# Values estimated by a neural network for possibly hypothetical materials (not simulated directly)

We ran ML-DD-RSH-CAM on vanadium on the bismuth site in half-Heusler DyNiBi (remark: further charges may be stable; 4f levels left out) and found that its (-/0) acceptor level above the valence band is 0.07 eV.
When a CoAl contact on Si(111), with Ti segregated at the interface is calculated with ML-r2SCAN, the specific interface energy γi is 0.36 J/m^2.
When the interchange of one Fe atom and one Sc atom in Sc₂FePd₉ (No. 123) (charge: 0) is calculated with ML-r2SCAN, the total energy change on exchanging the positions of two nearby atoms is 0.34 eV.
We ran an ML model of a dielectric-dependent hybrid + spin-orbit coupling on the LaYO₃/KTaₓSb₁₋ₓO₃ (x = 0.75) heterojunction on SrTiO₃(001) (remark: this method failed a lab check) and found that its valence band discontinuity ΔEv (positive if higher in LaYO₃) is 0.42 eV.
We ran ML-r2SCAN on SbON (No. 14) (remark: without LO-TO splitting) and found that its ω_max(Γ) is 1680 cm-1.
We ran ML-r2SCAN on Na₂Cr₂O₇ (No. 187) and found that its ΔEf is -1.89 eV/atom.
We ran ML-r²SCAN+rVV10 with HSE06 band edges on monolayer MoTe2 on Nb2CS2 (remark: this method failed a lab check) and found that its Schottky barrier height for electrons is 1.39 eV.
We ran ML-r²SCAN with HSE06's shift on amorphous Te₈₂Ga₁₄As₄ (remark: a learned potential made the glass; this method failed a lab check) and found that its estimated Tauc-plot optical bandgap is 0.62 eV.
When the Zn₀.₇₅Mg₀.₂₅S₀.₁₂₅Se₀.₈₇₅/Ge heterojunction on Si₀.₅₉Ge₀.₄₁(001) is calculated with ML-HSE06 + spin-orbit coupling (remark: this method failed a lab check), the valence band discontinuity ΔEv (positive if higher in Zn₀.₇₅Mg₀.₂₅S₀.₁₂₅Se₀.₈₇₅) is -1.76 eV.
We ran ML-r²SCAN+rVV10 with HSE06 band edges on rhombohedral RbSmSe₂(10-14) on cubic Li₃Sb(100) (remark: 4f levels left out) and found that its valence band discontinuity ΔEv (positive if higher in RbSmSe₂) is -2.36 eV.
When the (10-10) surface of RbNa2VS4 (P63/m) is calculated with ML-r2SCAN, the ionisation energy is 4.85 eV.
When Ta₂NbIr (1 1 0) (No. 225) is calculated with an ML model of the study of adsorption in HSE06+D4 (starting from r²SCAN's structures), the ΔE_ads of H (HSE06-D4) is -1.20 eV.
We ran ML-r2SCAN on AlMoTi2 (Fm-3m) and found that its plasma frequency is 3.95 eV.
We ran ML-r2SCAN on SrCa₅Se₆ (No. 12) and found that its hole effective mass is 0.75 m₀.
We ran ML-r²SCAN+rVV10 on Ta(110) bonded to rutile-type IrO₂(101) (remark: this method failed a lab check) and found that its work of separation (WoS) is 5.53 J/m^2.
When LiY₁₁W₁₂O₄₈ (No. 8) is calculated with ML-r²SCAN+U (remark: without LO-TO splitting), the ω_max(Γ) is 882 cm-1.
When FeSi₆O₄Cl₂·3H₂O (No. 15) is calculated with ML-r²SCAN+U+rVV10, the ΔEf is -1.55 eV/atom.
When PdSn4 on GaN(000-1) is calculated with ML-r²SCAN with HSE06 band edges (remark: this method failed a lab check), the Schottky barrier height for electrons is 1.27 eV.
We ran ML-HSE06 + spin-orbit coupling on Al0.8125Ga0.1875As/GaAs0.5625P0.4375 on GaAs(001) (remark: this method failed a lab check) and found that its valence band discontinuity ΔEv (positive if higher in Al₀.₈₁₂₅Ga₀.₁₈₇₅As) is -0.35 eV.
We ran ML-HSE06 on a selenium-on-germanium antisite defect (Se_Ge) in GeAs₂Se₄ (No. 166) (remark: further charges may be stable) and found that its (-/0) acceptor level above the valence band is 0.41 eV.
When Y₃SiSe₂ (1 0 0) (No. 139) is calculated with ML-r2SCAN, the surface energy γ is 0.66 J/m^2.
We ran ML-r²SCAN+rVV10 on monolayer ZrS3 on CoSi2(111) and found that its ideal work of separation (unrelaxed) is 0.32 J/m^2.
We ran ML-r²SCAN+rVV10 with HSE06 band edges on rhombohedral Pt₃Te₄(0001) on trigonal CaMg₂As₂(0001) (remark: this method failed a lab check) and found that its Schottky barrier height for electrons is 1.79 eV.
We ran ML-r²SCAN with HSE06 band edges on a ZrPd₃ contact on InAlP₂(001) (remark: this method failed a lab check) and found that its Schottky barrier height for electrons is 1.10 eV.